Rough figures, taken from calculations and perturbed at random.

For a system consisting of Sb_Ge at film site 6 of the a-Ti$_{0.50}$(Si,Ge)0.50/Si$_{0.5}$Ge$_{0.5}$ contact (wide sample 4, neighbors: 5 Ti, 1 Ge, 1 Si), the approximate HSE06 (Ansatz, unrelaxed) Φ$_{Bn}$ shift is 0.00 eV.
Checked the approximate r2SCAN (Ansatz, on VASP's structure) segregation energy relative to the bulk for the Al-for-Si substitution at plane 4, site 4 (4-fold coordinated by Si) in a-Ti$_{0.50}$Si$_{0.50}$-on-Si contact sample 9 and got -1.0 eV.
The approximate r2SCAN value of the E$_f$^vac for the Nb–vacancy pair moving on the Cu sublattice in copper is about 1.07 eV.
[approximate HSE06] The binding energy E$_b$ (neutral defects, energy cost of separating the pair) for Ga on Cd's site next to interstitial H in zinc-blende CdTe (F-43m) is about 1.83 eV.
The approximate HSE06 functional places the binding energy E$_b$ ((C$_{Si}$-Ti$_{Si}$)$^{1-}$ formed from C$_{Si}^{0}$ + Ti$_{Si}^{1-}$, energy cost of separating the pair) for a C–Ti defect pair (C$_{Si}$–Ti$_{Si}$) in β-trisilicon tetranitride (P6$_3$/m, No. 176) at about 0.6 eV.
Approximate r2SCAN+rVV10 | the cubic La$_2$Zr$_2$O$_7$(110)/trigonal Te(10$\bar{1}$0) interface | interfacial work of separation | 0.66 J/m2
The short answer is that the approximate HSE06 three-dimensional migration energy for Mg$_{i}$ migration in fluorite-type calcium difluoride (doubly positive) is 2.37 eV.
The three-dimensional migration energy for In$_{i}$ migration in tetragonal strontium titanium trioxide (triply positive), according to approximate HSE06, is about 0.78 eV.
Approximate HSE06 + spin-orbit coupling | P for Si in plane 1 (site 5, with 1 Ti and 4 Si as neighbours) at a contact of amorphous Ti0.50Si0.50 on Si, wide sample 6 | Φ$_{Bn}$ shift | -0.05 eV
The E$_{rel}$ (lowest found at r = 4.3 Å, q = +3, zero at the nearest pair) that approximate r2SCAN assigns to a Si–vacancy defect pair (Si$_{In}$–Vac$_{O}$) in cubic diindium trioxide is 1.2 eV.
We report the approximate r2SCAN solute–vacancy pair binding energy (negative = repulsive) for the In–vacancy pair moving on the Cu sublattice in copper as about 0.4 eV.
The approximate r2SCAN+rVV10 with HSE06 band edges value of the n-type SBH for the CuPd(110)/Ti-terminated PbTiO$_3$(100) (tetragonal perovskite type) interface is about 0.86 eV.
Within approximate r2SCAN, the migration barrier along [0 1 0] for S migration by the vacancy mechanism in Al2O3 (C2/m, θ-phase, on O's site, paired with a vacancy of O, charge 0) (remark: At the highest saddle the closed shell isn't the lowest electronic state) comes to about 4.27 eV.
For ZrGa2 on Si(111) (remark: this method failed its lab check), the n-type SBH at the approximate r2SCAN with HSE06 band edges level of theory is about 0.31 eV.
Note on Cl on O's site next to Ta on Zr's site in monoclinic ZrO2 (P21/c): (0/1+) defect level below the bottom of the conduction band with approximate HSE06 is about 0.3 eV.
Note that the approximate r2SCAN+rVV10 unrelaxed work of adhesion for ML MoTe$_2$ on a Pb(100) electrode is about 0.8 J/m2.
